Estimated by a model fitted to DFT

P6/mmm LaZn5(0001) on Pa-3 PdSb2(111) was studied in ML-estimated r2SCAN+rVV10, where its work of separation equals 2.4 J m-2.
the cubic VH2(110)/orthorhombic Sr3GeO(100) interface was studied in ML-estimated r2SCAN+rVV10 (remark: this method failed a lab check: work of separation), where its work of separation equals 1.2 J m-2.